Ge (110)/AlGaAs2 (112) [zincblende (110)] heterointerface by ML-r2SCAN+rVV10 with HSE06 band edges => Ev(Ge) - Ev(AlGaAs2) 0.92 eV
SnSe2 (0001)/CuNbO3 (021) heterointerface by ML-r2SCAN+rVV10 with HSE06 band edges => Ev(SnSe2) - Ev(CuNbO3) 0.05 eV